Estimated by a model fitted to DFT

Formula  Method  Remark  Work of separation [J/m²]
cubic CoSi(110)/cubic Ba₃SnO(110) stack  ML-r2SCAN+rVV10  -  1.4
rhombohedral Ti₂O₃(011̄2)/ZrSi2-type HfGe₂(001) stack  ML-r2SCAN+rVV10  -  1.6
Fd-3m LiZn(100) on P-3m1 CaMg2N2(0001)  ML-r2SCAN+rVV10  this method failed a lab check: work of separation  1.1
cubic ScPt(110)/orthorhombic Sr₂Nb₂O₇(010) stack  ML-r2SCAN+rVV10  this method failed a lab check: work of separation  1.5
Fd-3m Si(110) on P-3m1 Pr2O2Se(01-11)  ML-r2SCAN+rVV10  -  1.4
L10 MnPt(110)/tetragonal Pr₂O₂Te(103) stack  ML-r2SCAN+rVV10  this method failed a lab check: work of separation  1.5
tetragonal Mo₅Si₃(100)/rhombohedral Al₂O₃(011̄2) stack  ML-r2SCAN+rVV10  this method failed a lab check: work of separation  1.9
orthorhombic Mo₂C(111)/trigonal TiSe₂(0001) stack  ML-r2SCAN+rVV10  -  2
hexagonal Hf(0001)/perovskite GdGaO₃(001) stack  ML-r2SCAN+rVV10  this method failed a lab check: work of separation  3.5
hexagonal CdSe(101̄0)/rhombohedral Sb₂TeSe₂(0001) stack  ML-r2SCAN+rVV10  -  0.3
orthorhombic MoP₂(010)/β′-NbRu(101) stack  ML-r2SCAN+rVV10  -  3.4
bcc Na(110)/tetragonal Zr₂Si(101) stack  ML-r2SCAN+rVV10  -  1.1
cubic V₃Si(110)/hexagonal Pt₂Ge(101̄0) stack  ML-r2SCAN+rVV10  -  5.2
Pbcn Mo2C(101) on Pnnm FeSe2(001)  ML-r2SCAN+rVV10  this method failed a lab check: work of separation  2.8
orthorhombic Hf₃AlN(010)/tetragonal CuAu(001) stack  ML-r2SCAN+rVV10  -  4.4
Fm-3m Pb(100) on P42/nmc HfO2(001)  ML-r2SCAN+rVV10  this method failed a lab check: work of separation  0.5
Fd-3m LuRh2(111) on Pn-3m SiC2N4(111)  ML-r2SCAN+rVV10  this method failed a lab check: work of separation  2
cubic MgAg(111)/rhombohedral Al₂O₃(0001) stack  ML-r2SCAN+rVV10  this method failed a lab check: work of separation  2.5
Al(001)–BaWO₄(001) (scheelite type) interface  ML-r2SCAN+rVV10  this method failed a lab check: a work of adhesion's change between two substrates  0.6
Pm-3m ThTe(110) on Pm-3m ScPt(110)  ML-r2SCAN+rVV10  -  1.8
cubic GeTe(111)/rhombohedral BiI₃(011̄2) stack  ML-r2SCAN+rVV10  -  0.4
tetragonal Nb₄O₅(100)/CsCl-type ThTe(110) stack  ML-r2SCAN+rVV10  -  2.7
cubic ZrIr₃(111)/L12 VIr₃(110) stack  ML-r2SCAN+rVV10  -  4.9
trigonal Ti₂O(101̄0)/cubic Yb(100) stack  ML-r2SCAN+rVV10  -  2.3